Surrogate-model predictions

SiGe, ordered as zinc blende (the real alloy is random), one Cu atom in an interstitial position paired with substitutional Se on the Ge site at nearest-neighbour distance
functional: ML-estimated HSE06
remark: shallow levels aren't counted
thermodynamic +1/0 level above the valence band: 1.04 eV

sphalerite (ZnS), nearest-neighbor pair of a N_S substitution and Ga replacing a Zn atom
functional: ML-estimated HSE06
binding energy at E_F = mid-gap: 0.96 eV

rutile SnO2 [P42/mnm], Al occupying one Sn site next to Co at an interstitial site
functional: ML-estimated HSE06
binding energy with the Fermi level at the valence band's top: 0.9 eV

diamond cubic Si, first-neighbour pair formed by interstitial Ni and Ni at an interstitial site
functional: estimated HSE06
binding energy of the pair in charge state 0: 0.12 eV

orthorhombic Si2N2O, Sc on Si's site next to interstitial Mn
functional: surrogate HSE06
binding energy evaluated at the valence band's top: 1.84 eV

zinc-blende ZnSe, +2 state of diffusing Ru interstitials
functional: ML-HSE06
energy barrier for diffusion (excluding formation): 1.18 eV

diamond (C), first-neighbour pair formed by N occupying one C site and substitutional Cu on the C site
functional: surrogate HSE06
binding energy associated with Cu_C(-2) + N_C(+1) → Cu_C–N_C(-1): 4.92 eV

InGaZnO4 [P2/m], I substituting for O next to a Sc atom occupying a Zn site, an ordered alloy
functional: ML-HSE06
binding energy (positive if they attract) (between neutral defects): -0.31 eV

α-quartz SiO2, first-neighbour pair formed by the K interstitial and the Ba-on-Si substitution
functional: estimated HSE06
remark: shallow levels aren't counted
location of ε(0/-1) above the valence band edge: 2.5 eV

Hf0.5Zr0.5O2 in hafnia's polar orthorhombic form, with Hf and Zr in alternate (001) planes, Mg-on-Zr substitution in the first coordination shell of one Be atom in place of a host Hf atom
functional: ML-estimated HSE06
defect-pair binding energy for Be_Hf(0) + Mg_Zr(0) → Be_Hf–Mg_Zr(0): 1.88 eV

bixbyite In2O3, interstitial Cl beside Si on the In site
functional: ML-predicted HSE06
binding energy of the complex formed via Si_In(+1) + Cl_i(+1) → Si_In–Cl_i(+2): 0.3 eV

polar orthorhombic HfO2, Hf on the O sublattice next to Ti occupying one Hf site
functional: estimated HSE06
remark: shallow levels aren't counted
position of the +3/+2 level above the VBM: 3.12 eV

zincite (ZnO), In on Zn's site next to Te on O's site
functional: ML-estimated HSE06
complex binding energy for total charge +1: 0.01 eV

monoclinic ZrO2, vacancy of Zr next to interstitial Li
functional: ML-estimated HSE06
remark: shallow levels aren't counted
thermodynamic charge transition level (+1/-1) from the valence band: 1.56 eV

ZB GaAs, complex of the S-on-As substitution and a single P atom replacing Ga at nearest-neighbour separation
functional: ML-estimated HSE06
pair binding energy for a Fermi level at the valence band's top: -0.91 eV

MgO [Fm-3m], +1 state of interstitially diffusing Pd, rock-salt
functional: estimated r2SCAN
activation energy for migration: 0.43 eV

zinc-blende InP, Ba_In-C_P complex
functional: ML-predicted HSE06
association energy for Ba_In(+1) + C_P(-1) + h⁺ → Ba_In–C_P(+1): 0.87 eV

bulk hexagonal BN, nearest-neighbour pair of the Si_B substitutional defect and one Cl atom in place of a host N atom
functional: ML-estimated HSE06
remark: shallow levels aren't counted
transition level above valence band (+3/+1): 1.14 eV

CdTe, interstitial vanadium diffusion, q = 0
functional: estimated r2SCAN
migration barrier: 0.78 eV

GaN, interstitially diffusing S [+2], wurtzite
functional: ML-predicted HSE06
diffusion barrier: 1.43 eV

α-Al2O3, substitutional cadmium on the aluminum sublattice paired with silicon substituting for aluminum
functional: surrogate HSE06
remark: shallow levels aren't counted
transition level below conduction band (+1/0): 7.51 eV

HfSiO4 [I41/amd], Br substituting O and migrating via a O vacancy with charge -1, zircon-type
functional: ML-HSE06
migration barrier: 4.47 eV

Sc2O3 [Ia-3], Br atom at an interstitial site with charge -1, bixbyite
functional: ML-estimated r2SCAN
long-range migration barrier: 1.65 eV

bulk 2H-WS2, single H interstitial as a nearest neighbour of substitutional In on the W site
functional: ML-HSE06
binding energy (positive if they attract) (In_W(-1) + H_i(+1) → In_W–H_i(0)): 0.83 eV

SiC [P63mc], In migration by the vacancy mechanism, 4H, on Si's site, paired with a vacancy of Si, charge +1
functional: ML-estimated HSE06
kinetic barrier to long-range diffusion: 7 eV

TiC, He atom at an interstitial site, rock-salt
functional: surrogate r2SCAN
activation energy for migration: 1.43 eV

monoclinic Ga2O3, nearest-neighbor pair of a K interstitial and Zn in place of one Ga atom
functional: surrogate HSE06
binding energy (positive if they attract) (Fermi level at the conduction band's bottom): 0.73 eV

TaN, Zn_N-V_N pair, WC-type
functional: surrogate r2SCAN
diffusion barrier: 4.79 eV

bixbyite Y2O3, pair made of lithium replacing yttrium and vanadium in an interstitial position
functional: ML-HSE06
association energy (isolated defects minus complex) for (Li_{Y}-vanadium_{i})′ from Li_{Y}′′ + vanadium_{i}^•: 1.47 eV

wurtzite AlN, Al monovacancy adjacent to Mn on the Al sublattice
functional: ML-predicted HSE06
binding energy for Mn_Al(+1) + v_Al(0) → Mn_Al–v_Al(+1): 0.84 eV

Ge, Te on Ge moving with a neighbouring V_Ge with charge +2, diamond-cubic
functional: ML-estimated HSE06
activation energy for migration: 1.31 eV

quartz-type GeO2, N_O-Sc_Ge pair
functional: ML-predicted HSE06
remark: shallow levels aren't counted
transition level above valence band (+3/+2): 1.06 eV